Estimated by a model fitted to DFT

At the surrogate HSE06 level, a complex of O at a C site and a Sc_Si substitution in 4H-SiC in P63mc (remark: shallow levels aren't counted) shows a E(0/-1) − E_VBM of 2.76 eV.